Machine-learning estimates for known or invented materials (not calculations)

## amorphous silicon-carbon-nitrogen (28 at.% Si, 66 at.% C and 6 at.% N, 2.393 g/cc)
ML-r2SCAN+rVV10 results
remark: a learned potential made the glass
modulus of elasticity in tension: 200 GPa

## SrHgPF (space group P4/nmm), neutral vacancy on the Sr sublattice, Sr-rich
ML-r2SCAN results
ΔEf: 5.8 eV

## Mg₃Nb₆O₁₁ (space group P3̄m1)
ML-r2SCAN results
static dielectric constant ε0: 13

## Al0.25Ga0.75As/In0.1875Ga0.8125As0.0625P0.9375 on GaAs(001)
ML-HSE06+SOC results
remark: this method failed a lab check
valence band lineup (first layer measured from the second layer): 0.2 eV

## LaLuTaBi₃Se₇O₄ (space group P1̄)
ML-r2SCAN results
shear modulus μ: 24 GPa

## Na₆O(AsO₄)Cl (space group F4̄3m)
ML-r2SCAN results
high-frequency relative permittivity: 2.4

## Mg₃Ag₁₃ (space group P4mm), (110)-oriented surface
ML-r2SCAN results
E_surf: 1.0 J/m2

## La3Ga5O12 (space group Ia-3d), Ga on La's site
ML-r2SCAN with HSE06 band edges results
remark: further charges may be stable
(+/0) charge transition level above the VBM: 1.1 eV

## Sc₄Zn₂GaAl (space group R3̄m)
ML-r2SCAN results
Drude plasma energy ħΩ_p: 3.2 eV

## TlLuO₂ (space group R3̄m)
ML-r2SCAN results
mean linear CTE at 300 K: 10 ppm/K

## KH (100)/InP (111)B heterojunction, coincidence cell 2
ML-r2SCAN+rVV10 with HSE06 band edges results
valence band lineup (film measured from the substrate): -1.4 eV

## Sr₆CaHf(BO₃)₆ (space group R3̄), Pm incorporated on the Ca sublattice
ML-r2SCAN with HSE06 band edges results
remark: further charges may be stable; 4f levels left out
(+/0) charge transition level above the VBM: 5.2 eV

## a-C–Se (21 at.% C and 79 at.% Se)
ML-r2SCAN+rVV10 results
remark: a learned potential made the glass
modulus of elasticity in tension: 13 GPa

## Th3GeSi (space group Cmmm), (010) surface
ML-r2SCAN results
workfunction: 3.1 eV

## K₂Ba₂SeO₆ (space group C2/c)
ML-r2SCAN0 results
remark: without LO-TO splitting
maximum zone-center phonon frequency (no LO-TO splitting): 700 cm⁻¹

## bixbyite dysprosium oxide, Pm incorporated on the Dy sublattice, in the growth that favours it most
ML-r2SCAN with HSE06 band edges results
remark: further charges may be stable
defect formation enthalpy with the Fermi energy at midgap: 0.1 eV

## Y₃Cu₃Si₆PdPt (space group P2₁/m), (111̄)-oriented surface
ML-RPBE results
S adsorption energy (RPBE): -1.7 eV

## Co deposited on AlN (0001̄)
ML-r2SCAN results
interfacial energy per unit area (γ_int): 3.3 J/m2

## BaGe(VO₄)₂ (space group Cmce)
ML-r2SCAN results
static dielectric constant ε0: 11

## ZnSnP₁₄ (space group Pnma), O incorporated on the P sublattice
ML-r2SCAN with HSE06 band edges results
remark: further charges may be stable
(+/0) charge transition level above the VBM: 1.2 eV

## Ru₂As₃O₁₀ (space group P4₂/mnm), neutral vacancy on the O sublattice, O-rich
ML-r2SCAN results
ΔEf: 2.6 eV

## Mg8GeSi3O16 (space group P-4m2), (001) surface
ML-r2SCAN results
ionization energy: 6.7 eV

## a-SnBOx (Sn:B = 77:23)
ML-r2SCAN+rVV10 results
remark: a learned potential made the glass
density ρ: 5.8 g/cm^3

## BaRhP (space group Cmce)
ML-r2SCAN results
formation energy from the elements: -1.1 eV per atom

## Rh₈Zn₃Si₅ (space group R3)
ML-r2SCAN results
Drude plasma energy ħΩ_p: 2.9 eV

## wadeite-type Rb₂HfSi₃O₉
ML-r2SCAN+rVV10 results
hole mass: 4 m0

## a-Si-Zr-O-N (cation ratio Si:Zr = 60:40, N/(N+O) = 0.25)
ML-r2SCAN+rVV10 results
remark: a learned potential made the glass
modulus of elasticity in tension: 114 GPa

## CaCd₂P₂ (101̄1)/K₂PdCl₄ (001) heterojunction
ML-r2SCAN+rVV10 with HSE06 band edges results
valence band lineup (film measured from the substrate): 2.6 eV

## HfAl13Rh2Au2 (space group C2/m)
ML-r2SCAN results
Drude plasma energy ħΩ_p: 3.9 eV

## RaTiO₃ (space group Pm3̄m), Ra–Ti antisite pair, charge: 0
ML-r2SCAN results
energy required to interchange two atoms on nearby lattice sites: 7.4 eV

## In0.875Ga0.125P/In0.25Al0.75As on In0.3125Ga0.6875As(110)
ML-HSE06+SOC results
remark: this method failed a lab check
conduction band lineup (second layer measured from the first layer): 0.5 eV

## Ra₂LaAg₅Se₂S₄ (space group P1̄)
ML-r2SCAN+rVV10 results
bulk modulus B: 53 GPa